Q: What does ML-r2SCAN and HSE06 give for lanthanum orthotantalate [#13]?
A: The optical dielectric constant is 4.10.

Task: estimate the ML-HSE06 + spin-orbit coupling result for the GaSb/In₀.₅Al₀.₅P₀.₄₃₇₅Sb₀.₅₆₂₅ interface, (110) orientation, at the in-plane lattice constant of CdS₀.₁₂₅Se₀.₈₇₅ (remark: this method failed a lab check).
Answer: valence band lineup (GaSb measured from In₀.₅Al₀.₅P₀.₄₃₇₅Sb₀.₅₆₂₅) 0.57 eV